Surrogate-model predictions

ML-estimated r2SCAN+rVV10 run on C2/c CaAl4O7(110) on a P63/mmc InSe(0001) substrate finished: work of separation W_sep = 0.44 J m⁻²
ML-estimated r2SCAN+rVV10 run on Pm-3m HoHg(110) on a C2221 Y3TaO7(100) substrate (remark: this method failed a lab check: work of separation) finished: work of separation W_sep = 1.92 J m⁻²
ML-estimated r2SCAN+rVV10 run on I4/mmm In(001) on Cmc21 Rb2Se3(110) (remark: this method failed a lab check: work of separation) finished: work of separation W_sep = 0.44 J m⁻²
ML-estimated r2SCAN+rVV10 run on P63/mmc Zn(0001) on an I-42m Cu2ZnGeS4(103) substrate (remark: this method failed a lab check: work of separation) finished: work of separation W_sep = 0.73 J m⁻²
ML-estimated r2SCAN+rVV10 run on P-6m2 WN(0001) on a Cmcm NiB(111) substrate finished: work of separation W_sep = 5.63 J m⁻²
ML-estimated r2SCAN+rVV10 run on Re(0001)/SiO2(111) (α-cristobalite structure) interface (remark: this method failed a lab check: a work of adhesion's change between two substrates) finished: work of separation W_sep = 1 J m⁻²
ML-estimated r2SCAN+rVV10 run on P63/mmc Tc(0001) on P63/mmc Mg(0001) finished: work of separation W_sep = 2.75 J m⁻²
ML-estimated r2SCAN+rVV10 run on I4/mmm TiH2(101) on a R3m NiS(02-21) substrate finished: work of separation W_sep = 1.88 J m⁻²
ML-estimated r2SCAN+rVV10 run on P63/mmc Lu(10-10) on I4/mcm CuAl2(101) finished: work of separation W_sep = 3.11 J m⁻²
ML-estimated r2SCAN+rVV10 run on Pm-3m Ba3SnO(111) on Pmn21 Cu2CdSiSe4(010) (remark: this method failed a lab check: work of separation) finished: work of separation W_sep = 1.24 J m⁻²
ML-estimated r2SCAN+rVV10 run on R-3m SnSb2Te4(0001) on R-3m Ba3As2O8(01-12) finished: work of separation W_sep = 0.32 J m⁻²
ML-estimated r2SCAN+rVV10 run on C2/c BiVO4(11-1) on a Pmmm KAuO2(001) substrate finished: work of separation W_sep = 0.44 J m⁻²
ML-estimated r2SCAN+rVV10 run on Pm-3m YPt3(111) on a R-3 CrCl3(0001) substrate (remark: this method failed a lab check: work of separation) finished: work of separation W_sep = 0.56 J m⁻²
ML-estimated r2SCAN+rVV10 run on I4/mcm Zr2Ni(110) on Fm-3m Na2Te(111) (remark: this method failed a lab check: work of separation) finished: work of separation W_sep = 1.22 J m⁻²
ML-estimated r2SCAN+rVV10 run on P-6m2 TaN(10-10) on P63/mmc NiAs(10-10) finished: work of separation W_sep = 0.65 J m⁻²
ML-estimated r2SCAN+rVV10 run on P21/c TaON(111) on a Pnnm InS(100) substrate finished: work of separation W_sep = 0.45 J m⁻²
ML-estimated r2SCAN+rVV10 run on F-43m SiGe(110) on a Pnma SrTa2O6(100) substrate finished: work of separation W_sep = 1.43 J m⁻²
ML-estimated r2SCAN+rVV10 run on Pnma NiSi(001) on a P63/mmc PtSn(10-10) substrate finished: work of separation W_sep = 2.15 J m⁻²
ML-estimated r2SCAN+rVV10 run on Fm-3m Au(100) on a Pm-3m ZrIr3(100) substrate finished: work of separation W_sep = 3.88 J m⁻²
ML-estimated r2SCAN+rVV10 run on Sr(001)/ZrSi2(001) (C49 structure) interface (remark: this method has passed no lab check, and failed one on pairs that react) finished: work of separation W_sep = 1.52 J m⁻²
ML-estimated r2SCAN+rVV10 run on P63/mmc Lu(10-10) on a P63/mmc Mg3BN3(10-10) substrate (remark: this method failed a lab check: work of separation) finished: work of separation W_sep = 2.32 J m⁻²
ML-estimated r2SCAN+rVV10 run on R-3m LiPb(10-11) on a P21/c LaVO4(001) substrate (remark: this method failed a lab check: work of separation) finished: work of separation W_sep = 1.06 J m⁻²
ML-estimated r2SCAN+rVV10 run on Im-3m W(110) on a Cmcm InBr(010) substrate (remark: this method failed a lab check: work of separation) finished: work of separation W_sep = 1 J m⁻²
ML-estimated r2SCAN+rVV10 run on Pm-3m VIr3(110) on R-3m NaInSe2(10-14) (remark: this method failed a lab check: work of separation) finished: work of separation W_sep = 2.05 J m⁻²
ML-estimated r2SCAN+rVV10 run on I4/mcm Co2B(101) on a Pm-3m TiIr3(110) substrate finished: work of separation W_sep = 5.24 J m⁻²
ML-estimated r2SCAN+rVV10 run on Im-3m Cr(100) on a R-3m Bi(01-15) substrate finished: work of separation W_sep = 1.71 J m⁻²
ML-estimated r2SCAN+rVV10 run on P21/c PrCuS2(001) on a Pca21 ZrO2(110) substrate finished: work of separation W_sep = 1.09 J m⁻²
ML-estimated r2SCAN+rVV10 run on P63/mmc Co(0001) on a P63/mmc MnAs(10-10) substrate finished: work of separation W_sep = 2.53 J m⁻²
ML-estimated r2SCAN+rVV10 run on Pnma PtSi(101) on a Fm-3m PbF2(111) substrate (remark: this method failed a lab check: work of separation) finished: work of separation W_sep = 0.7 J m⁻²
ML-estimated r2SCAN+rVV10 run on R-3m NaHoS2(0001) on an I4/mmm Sr3Ti2O7(001) substrate finished: work of separation W_sep = 0.64 J m⁻²
ML-estimated r2SCAN+rVV10 run on Cmc21 Al4CO4(010) on a Pbcn Rh2S3(100) substrate finished: work of separation W_sep = 0.92 J m⁻²
ML-estimated r2SCAN+rVV10 run on Pm-3m LaZn(110) on a R-3c LaCuO3(11-20) substrate finished: work of separation W_sep = 5.49 J m⁻²